Learned estimates of DFT results for known or invented materials (not calculations).

ML-r²SCAN on a learned potential's paths run on Sn7WO16 (C2), Sn migration by the vacancy mechanism, charge: 3, path: the easiest finished: activation barrier for hopping = 2.49 eV
ML-r²SCAN+rVV10 on a learned potential's paths run on Sr4Bi2O (I4/mmm, no. 139), vacancy-mediated Sr self-diffusion, ion charge: 2, path: the easiest finished: activation barrier for hopping = 0.88 eV
ML-r²SCAN on a learned potential's paths run on Sc6Sn2CO (Fm-3m, no. 225), vacancy-mediated O self-diffusion, path: the easiest finished: activation barrier for hopping = 3.44 eV
ML-r²SCAN on a learned potential's paths run on MgSiP2 (I-42d), Mg migration by the vacancy mechanism, charge: 2, path: the easiest finished: activation barrier for hopping = 0.50 eV
ML-r²SCAN+rVV10 on a learned potential's paths run on GeSc2Te4 (R-3m, no. 166), vacancy-mediated Te self-diffusion, ion charge: -2, path: the easiest finished: activation barrier for hopping = 1.39 eV
ML-r²SCAN on a learned potential's paths run on AcV3O9 (P21/m, no. 11), vacancy-mediated Ac self-diffusion, ion charge: 3, path: the easiest finished: activation barrier for hopping = 2.44 eV
ML-HSE06 on a learned potential's paths run on NaYO3 (Ibca, no. 73), vacancy-mediated O self-diffusion, ion charge: -2, path: the easiest finished: activation barrier for hopping = 0.93 eV
ML-r²SCAN on a learned potential's paths run on Ca6Al7S16 (I-43d, no. 220), vacancy-mediated Ca self-diffusion, path: the easiest finished: activation barrier for hopping = 1.30 eV
ML-HSE06 on a learned potential's paths run on Na3AuTe2 (R-3c, no. 167), vacancy-mediated Te self-diffusion, ion charge: 2, path: the easiest finished: activation barrier for hopping = 0.84 eV
ML-r²SCAN on a learned potential's paths run on Y3AlO4F4 (R32, no. 155), F(i) migration, ion charge: -1, path: the easiest finished: activation barrier for hopping = 0.49 eV
ML-r²SCAN on a learned potential's paths run on Y2AuAs (Cmcm, no. 63), Y(i) migration, path: the easiest finished: activation barrier for hopping = 1.06 eV
ML-r²SCAN on a learned potential's paths run on Pb7Ag (Fm-3m, no. 225), Pb(i) migration, path: the easiest finished: activation barrier for hopping = 0.06 eV
ML-r²SCAN on a learned potential's paths run on KInGa2As6 (P-4m2), In migration by the vacancy mechanism, charge: 3, path: the easiest finished: activation barrier for hopping = 1.44 eV
ML-HSE06 on a learned potential's paths run on Na2In2Te3 (C2/m, no. 12), vacancy-mediated In self-diffusion, ion charge: 1, path: the easiest finished: activation barrier for hopping = 0.84 eV
ML-r²SCAN on a learned potential's paths run on V3Au (Pm-3n, no. 223), vacancy-mediated vanadium self-diffusion, path: the easiest finished: activation barrier for hopping = 0.88 eV
ML-r²SCAN on a learned potential's paths run on Cu3Zn (Pmmn, no. 59), vacancy-mediated Cu self-diffusion, path: the easiest finished: activation barrier for hopping = 0.74 eV
ML-r²SCAN on a learned potential's paths run on In3Ni (Pm-3n, no. 223), In(i) migration, path: the easiest finished: activation barrier for hopping = 0.22 eV
ML-r²SCAN on a learned potential's paths run on Ag2TeIrPd2O12 (Pm), O migration by the vacancy mechanism, path: the easiest finished: activation barrier for hopping = 1.13 eV
ML-HSE06 on a learned potential's paths run on SrGe4O9 (P-6c2, no. 188), vacancy-mediated Sr self-diffusion, ion charge: 2, path: the easiest finished: activation barrier for hopping = 1.61 eV
ML-HSE06 on a learned potential's paths run on MgCd3In8Sn4O24 (R3), Mg migration by the vacancy mechanism, charge: 2, path: the easiest finished: activation barrier for hopping = 3.62 eV
ML-r²SCAN on a learned potential's paths run on Sc2TiO5 (C2/c, no. 15), vacancy-mediated O self-diffusion, ion charge: -2, path: the easiest finished: activation barrier for hopping = 0.80 eV
ML-r²SCAN on a learned potential's paths run on MgAgIn (P-62m), Ag migration by the vacancy mechanism, path: the easiest finished: activation barrier for hopping = 0.89 eV
ML-r²SCAN on a learned potential's paths run on BaZn2(BO3)2 (P-1, no. 2), vacancy-mediated O self-diffusion, ion charge: -2, path: the easiest finished: activation barrier for hopping = 0.66 eV
ML-r²SCAN on a learned potential's paths run on aeschynite-type calcium metaniobate, Ca(i) migration, ion charge: 2, path: the easiest finished: activation barrier for hopping = 3.43 eV
ML-HSE06 on a learned potential's paths run on Sr5Ca5Ge4As6P6 (P21, no. 4), As(i) migration, path: the easiest finished: activation barrier for hopping = 0.65 eV
ML-r²SCAN on a learned potential's paths run on CoPt8Se8 (Pnma, no. 62), vacancy-mediated Se self-diffusion, path: the easiest finished: activation barrier for hopping = 1.79 eV
ML-r²SCAN on a learned potential's paths run on ScFe2Si (P6222, no. 180), vacancy-mediated Fe self-diffusion, path: the easiest finished: activation barrier for hopping = 1.05 eV
ML-HSE06 on a learned potential's paths run on Cu2Cr3TiS8 (R-3m, no. 166), vacancy-mediated Cu self-diffusion, ion charge: 2, path: the easiest finished: activation barrier for hopping = 0.87 eV
ML-r²SCAN on a learned potential's paths run on Ta2PtC (R-3m, no. 166), vacancy-mediated C self-diffusion, path: the easiest finished: activation barrier for hopping = 3.11 eV
ML-HSE06 on a learned potential's paths run on BaV2O4 (I41/a), Ba migration by the vacancy mechanism, charge: 2, path: the easiest finished: activation barrier for hopping = 1.13 eV
ML-r²SCAN on a learned potential's paths run on Mg5In2Al (I4/mmm, no. 139), vacancy-mediated In self-diffusion, path: the easiest finished: activation barrier for hopping = 0.62 eV
ML-r²SCAN on a learned potential's paths run on SrZn2 (Imma, no. 74), vacancy-mediated Zn self-diffusion, path: the easiest finished: activation barrier for hopping = 0.72 eV